Estimates from a network trained on simulations for known or invented materials (not first-principles results).

compound; symmetry; system; method; result
Gd2MgSiS3O15; R3c, No. 161; -; ML-r²SCAN; hole mass (in the ab plane) 9 m_e
Gd2HfO5; C2/c, No. 15; for T = 300 K; ML-r²SCAN; four phonon percent of heat carrying phonons scattering 14
Zr3B3N; R-3m, No. 166; -; ML-r²SCAN; Young's modulus 419 GPa
Zr2Ti5Bi6WO26; P-3m1, No. 164; -; ML-r²SCAN; vibrational free energy (298 K) 27 meV/atom